ML estimates for materials that may not exist

At the ML-r2SCAN level, a dilute Co solute in Cr (Im-3m) shows a heat of solution from its element of 0.6 eV.
At the ML-r2SCAN level, a dilute Al solute in Ta (Fm-3m) shows a heat of solution from its element of -0.5 eV.
According to ML-r2SCAN, a dilute Al dopant in fcc platinum has a heat of solution from its element of -3.0 eV.
At the ML-r2SCAN level, a dilute La dopant in iridium (Ir) (Fm-3m, No. 225) shows a heat of solution from its element of 1.8 eV.
According to ML-r2SCAN, a dilute W dopant in bismuth (Bi) (Im-3m, No. 229) has a heat of solution from its element of 3.3 eV.
According to ML-r2SCAN, a dilute Si dopant in fcc gallium has a heat of solution from its element of 0.8 eV.
According to ML-r2SCAN, a dilute Co dopant in indium (In) (I4/mmm, No. 139) has a heat of solution from its element of 1.5 eV.
At the ML-r2SCAN level, a dilute Sn dopant in bcc niobium metal shows a heat of solution from its element of -0.8 eV.
According to ML-r2SCAN, a dilute Mo dopant in gold (Au) (I41/amd, No. 141) has a heat of solution from its element of 1.4 eV.
At the ML-r2SCAN level, a dilute Ir solute in Pd (Fm-3m) shows a heat of solution from its element of 0.5 eV.
At the ML-r2SCAN level, a dilute Cr dopant in arsenic (As) (I4/mmm, No. 139) shows a heat of solution from its element of -0.2 eV.